Surrogate-model predictions

zircon-type hafnium silicate, Ga_Si–Sc_Si complex by estimated HSE06 (remark: shallow levels aren't counted) -> charge-state transition level (-1/-2) under the CBM 5.88 eV
A-type lanthanum oxide, Ti_La–Zn_La complex by ML-estimated HSE06 (remark: shallow levels aren't counted) -> charge-state transition level (+2/+1) under the CBM 4.58 eV
tetragonal strontium titanate, Mg_Sr–P_Ti complex by surrogate HSE06 (remark: shallow levels aren't counted) -> charge-state transition level (+1/-1) under the CBM 0.09 eV
cubic yttrium oxide, B_Y–N_i complex by ML-predicted HSE06 (remark: shallow levels aren't counted) -> charge-state transition level (0/-1) under the CBM 2.89 eV